Machine-learning estimates, not calculations

ML-predicted HSE predicts that the B–Ge complex (B_Si–Ge_C) in 4H-silicon carbide (remark: shallow levels aren't counted) has a transition level above valence band (0/-1) of 1.21 eV. ML-HSE predicts that the Fe–Nb complex (Fe_Hf–Nb_Hf) in monoclinic hafnium oxide has a binding energy (positive if they attract) (Fe_Hf(-1) + Nb_Hf(+1) → Fe_Hf–Nb_Hf(0)) of 0.3 eV. surrogate HSE gives the In–Si complex (In_Zr–Si_Zr) in baddeleyite (zirconia) a binding energy (positive if they attract) (In_Zr(0) + Si_Zr(+1) → In_Zr–Si_Zr(+1)) of 0.59 eV.